Q: What does ML-r²SCAN give for Al$_2$Co$_2$Si (P$\bar{3}$m1)?
A: The predicted band gap is 0.0 eV.

Task: estimate the ML-r²SCAN+rVV10 result for SnGe$_2$S$_6$ (R3).
Answer: bulk modulus 27 GPa

Task: estimate the ML-HSE06 result for Bi$_2$Mg$_2$O$_2$S$_3$ (C2/m).
Answer: predicted band gap 2.1 eV

Task: estimate the ML-r²SCAN result for Ta3B2P (P63/mmc).
Answer: predicted band gap 0.0 eV

Q: What does ML-r²SCAN give for amorphous Zr36P32Hf32 oxide (remark: a learned potential made the glass)?
A: The static dielectric constant is 13.

Q: What does ML-r²SCAN and r²SCAN+rVV10 give for TlPb2InSe4 (Cm)?
A: The static permittivity is 47.

Task: estimate the ML-r²SCAN+rVV10 result for a neutral Si vacancy in Mn4Cu2SiTe7AsSe (I-42m) (Si-rich).
Answer: defect formation energy 1.8 eV

Q: What does ML-r²SCAN give for HfZrN (P$\bar{6}$m2)?
A: The shear modulus is 89 GPa.

Q: What does ML-r²SCAN+rVV10 with HSE06 band edges give for hexagonal CdSe (0001)A on a hexagonal InN (11$\bar{2}$0) substrate?
A: The valence offset (film less substrate) is 0.2 eV.

Q: What does ML-r²SCAN give for ThAcPO$_2$ (P3m1)?
A: The mean lattice thermal conductivity with one isotope of each element at 300 K by the Boltzmann equation in r2SCAN is 9 W/(m K).

Task: estimate the ML-DD-RSH-CAM result for a $\mathrm{N_{S}}$ center in SnCuEr$_3$S$_7$ (P6$_3$) (remark: further charges may be stable; 4f levels left out).
Answer: transition level above valence band (0/-1) 1.4 eV

Task: estimate the ML-r²SCAN+rVV10 result for the Ag (001)–NaTaO$_3$ (120) interface (remark: this method failed a lab check).
Answer: work of separation 0.5 J/m²